Machine-learning estimates, not calculations

4H-silicon carbide (space group P6_3mc), diffusion of the Fe(Si)-V(Si) complex, charge state -1
functional: ML-predicted r2SCAN
migration barrier: 3.77 eV